At the ML-r2SCAN level, Ba2Mo3O8 (space group Cm) shows an energy of formation of -2.46 eV per atom.
At the ML-r2SCAN level, Ti₂Cr₃Nb₆ (space group C2/m) shows an energy of formation of 0.10 eV per atom.
According to ML-r2SCAN+rVV10, CoPO₂F₂ (space group Cmcm) has an energy of formation of -2.21 eV per atom.
According to ML-r2SCAN, Ca₃La₂Ge₅ (space group Cmcm) has an energy of formation of -0.82 eV per atom.